molybdenum sulfide selenide (space group P6̄m2, No. 187), Mn_Mo, Δμ at the growth limit of lowest defect ΔH_f
functional: ML-r²SCAN+rVV10 with HSE06 band edges
remark: further charges may be stable
E_form (E_F at midgap): 1.39 eV